Estimates for ideal, clean interfaces

* cubic Laves phase ZrW2(111)/orthorhombic YSi(111) interface: ML-r²SCAN+rVV10 work of separation W_sep 3.6 J/m^2
* CsCl-type YbIn(110)/rhombohedral RbTmO2(10-14) interface: ML-r²SCAN+rVV10 (remark: this method failed a lab check: work of separation) work of separation W_sep 1.1 J/m^2
* cubic BaNbO3(100)/cubic SiC2N4(100) interface: ML-r²SCAN+rVV10 (remark: this method failed a lab check: work of separation) work of separation W_sep 1.6 J/m^2
* Pm-3m ZrRh3(110) on P42/mnm IrO2(100): ML-r²SCAN+rVV10 work of separation W_sep 3.8 J/m^2
* orthorhombic Nb2B3(010)/fcc Pt(111) interface: ML-r²SCAN+rVV10 work of separation W_sep 5.4 J/m^2
* P4/mmm CuAu(110) on Pm-3m LaPb3(111): ML-r²SCAN+rVV10 work of separation W_sep 1.9 J/m^2
* NaCl-type TbTe(100)/cubic YSe(100) interface: ML-r²SCAN+rVV10 work of separation W_sep 0.6 J/m^2
* tetragonal ZrSiS(001)/tetragonal K2PtCl4(001) interface: ML-r²SCAN+rVV10 (remark: this method failed a lab check: work of separation) work of separation W_sep 0.2 J/m^2
* I4/mcm CoSn2(110) on Fm-3m CaTe(100): ML-r²SCAN+rVV10 (remark: this method failed a lab check: work of separation) work of separation W_sep 0.6 J/m^2
* tetragonal CuMnAs(100)/hexagonal ZnS(10-10) interface: ML-r²SCAN+rVV10 (remark: this method failed a lab check: work of separation) work of separation W_sep 1.1 J/m^2
* face-centered cubic Ni(110)/CsCl-type PrHg(100) interface: ML-r²SCAN+rVV10 work of separation W_sep 3.7 J/m^2
* tetragonal MoSi2(110)/C15 YRh2(100) interface: ML-r²SCAN+rVV10 work of separation W_sep 3.6 J/m^2
* fcc Cu(100)/orthorhombic V2C(010) interface: ML-r²SCAN+rVV10 work of separation W_sep 3.5 J/m^2
* cubic RuAl(110)/cubic K2PtCl6(110) interface: ML-r²SCAN+rVV10 (remark: this method failed a lab check: work of separation) work of separation W_sep 0.8 J/m^2
* cubic YPd3(100)/rhombohedral RbLaS2(10-14) interface: ML-r²SCAN+rVV10 (remark: this method failed a lab check: work of separation) work of separation W_sep 1.2 J/m^2
* hexagonal Dy(10-11)/C15 PrMg2(111) interface: ML-r²SCAN+rVV10 work of separation W_sep 2.1 J/m^2
* monoclinic Co2Al9(001)/cubic TiC(100) interface: ML-r²SCAN+rVV10 work of separation W_sep 2.9 J/m^2
* tetragonal Zr9S2(001)/orthorhombic Ca2Sn(100) interface: ML-r²SCAN+rVV10 (remark: this method failed a lab check: work of separation) work of separation W_sep 2 J/m^2
* I4/mcm W2B(211) on Pnma SnSe(100): ML-r²SCAN+rVV10 (remark: this method failed a lab check: work of separation) work of separation W_sep 2.1 J/m^2
* I4/mmm In(101) on R-3m Sb2Te2Se(0001): ML-r²SCAN+rVV10 (remark: this method failed a lab check: work of separation) work of separation W_sep 0.4 J/m^2
* α-Pt2Si(100)/orthorhombic BiTi8O7(010) interface: ML-r²SCAN+rVV10 work of separation W_sep 2.6 J/m^2
* Na(110) on a B-terminated NbB2(0001) (aluminium diboride type) substrate: ML-r²SCAN+rVV10 (remark: this method has passed no lab check, and failed one on pairs that react) work of separation W_sep 1.9 J/m^2
* tetragonal TiGa3(001)/pyrite-type PdAs2(100) interface: ML-r²SCAN+rVV10 work of separation W_sep 2.5 J/m^2
* fcc Rh(100)/cubic Ir3Ge7(100) interface: ML-r²SCAN+rVV10 work of separation W_sep 4.2 J/m^2
* cubic VH2(110)/C15 LuIr2(110) interface: ML-r²SCAN+rVV10 work of separation W_sep 3.9 J/m^2
* orthorhombic Ta5B6(010)/fluorite-type HgF2(110) interface: ML-r²SCAN+rVV10 (remark: this method failed a lab check: work of separation) work of separation W_sep 2.8 J/m^2
* tetragonal CoPt(100)/monoclinic Hf2Te(001) interface: ML-r²SCAN+rVV10 work of separation W_sep 2.9 J/m^2
* tetragonal Cu2S(100)/monoclinic Bi2In4S9(001) interface: ML-r²SCAN+rVV10 work of separation W_sep 0.7 J/m^2
* tetragonal Zr5Te4(100)/cubic GaP(110) interface: ML-r²SCAN+rVV10 (remark: this method failed a lab check: work of separation) work of separation W_sep 1 J/m^2
* α-Ti2Se(100)/antiperovskite Ti3InN(110) interface: ML-r²SCAN+rVV10 work of separation W_sep 3.3 J/m^2
* tetragonal CoPt(100)/cubic Li2S(110) interface: ML-r²SCAN+rVV10 (remark: this method failed a lab check: work of separation) work of separation W_sep 1.5 J/m^2
* rhombohedral NaHF2(01-12)/anti-Ruddlesden–Popper Ca4Bi2O(001) interface: ML-r²SCAN+rVV10 work of separation W_sep 0.6 J/m^2